Estimated by a model fitted to DFT

P42/mnm GeO2(100) on I-42d CuAlTe2(110)
functional: ML-estimated r2SCAN+rVV10
work of separation: 0.87 J m-2

TiAl(101) (P4/mmm)/Pd$_2$Ge(11$\bar{2}$1) (P$\bar{6}$2m)
functional: ML-estimated r2SCAN+rVV10
work of separation: 3.4 J m-2